Approximate values: calculated results with some random noise added.

Our approximate HSE06 + SOC estimate of the conduction band step from the first layer to the second layer for an AlGaSb (75% Al)/In$_{0.4375}$Ga$_{0.5625}$As$_{0.125}$Sb$_{0.875}$ heterostructure, coherently strained to (001)-oriented GaSb is -0.70 eV.
Approximate DFT-HSE06 puts the E(solute at interface) − E(solute in bulk InP) for Te in place of As or P at the interface of In0.5Ga0.5As on InP(001) (1.43×10¹⁴ per cm²) at -0.15 eV.
The approximate DFT-HSE06 number for the pairing energy for neutral pair from neutral constituents (> 0 is attractive) of a complex of a Mg-for-Ga substitution and a Li-for-Ga substitution in GaN (remark: the host may rearrange around Li_Ga–Mg_Ga(0)) is 0.7 eV.
Modelling a complex of a C-for-B substitution and a C-for-B substitution in h-BN (P6$_3$/mmc, no. 194) with approximate DFT-HSE06, one finds that the pairing energy for neutral pair from neutral constituents (> 0 is attractive) is about -0.3 eV.
The approximate DFT-HSE06 functional places the pairing energy for Fermi energy at mid-gap (> 0 is attractive) for a complex of a Si-for-Al substitution and an O-for-As substitution in AlAs at about 0.34 eV.
With approximate DFT-HSE06, the pairing energy for Ag$_\text{Zn}^{0}$ + In$_\text{Zn}^{+}$ -> (Ag$_\text{Zn}$-In$_\text{Zn}$)$^{+}$ (> 0 is attractive) for a complex of an In-for-Zn substitution and an Ag-for-Zn substitution in OZn is 0.86 eV.
Approximate HSE06 + SOC predicts the ΔE$_{seg}$ (bulk reference) for Se for Si in plane 2 (site 4, with 2 Ti and 3 Si as neighbours) at a contact of amorphous Ti0.50Si0.50 on Si, sample 23 to be about -1.94 eV.
In approximate r²SCAN+rVV10 with HSE06 band edges, the conduction band step from the bottom layer to the top layer associated with PbI2 on Sb2Te3 is about 0.0 eV.
Based on approximate r²SCAN with HSE06 band edges, the Schottky barrier Φ$_p$ for a silver/aluminum nitride (000$\bar{1}$) stack (remark: this method failed its lab check) is estimated at about 0.65 eV.
In the approximate HSE06 + SOC description of an AlGaN (81.25% Al)/AlGaN (18.75% Al) heterostructure, coherently strained to (0001)-oriented Al$_{0.1875}$Ga$_{0.8125}$N, the conduction band step from the first layer to the second layer is about -0.94 eV.
As for W$_\text{i}$ diffusion in bixbyite O$_3$Y$_2$ (q = +6) (remark: In r2SCAN a form with the displaced host atom further from the guest, or the host further rearranged, lies up to 0.9 eV below the lowest compact form), the E$_{mig}$ for 3D diffusion with approximate DFT-r2SCAN comes out at about 1.76 eV.
In this work, the solute energy difference (germanium interior minus silicon interior) for H as an interstitial at the interface of Ge on Si(110) (1.59×10¹⁴ per cm²) at the approximate DFT-r2SCAN level is about 0.2 eV.
The ΔE$_{seg}$ (bulk reference) that approximate r²SCAN (VASP, relaxed) assigns to substitutional Se on Si site 2 (4 Ti, 2 Ge and 1 Si neighbors) in the amorphous Ti$_{0.50}$(Si,Ge)0.50 contact layer on Si$_{0.5}$Ge$_{0.5}$ (sample 21) is -3.3 eV.
Property: upper-bound migration barrier for 3D percolation; system: As$_\text{i}$ diffusion in monoclinic HfO$_2$ (q = -1); approximate DFT-r2SCAN value: 2.6 eV.
Within approximate DFT-r2SCAN, the ΔE vs. main interface site (Ga site, In$_{0.5}$Ga$_{0.5}$As atomic layer 8) for an interfacial Cd impurity occupying the Al, Ga or In site in the In$_{0.5}$Al$_{0.5}$As-on-In$_{0.5}$Ga$_{0.5}$As(001) heterostructure (1.44×10¹⁴ cm⁻²) comes to about 0.0 eV.
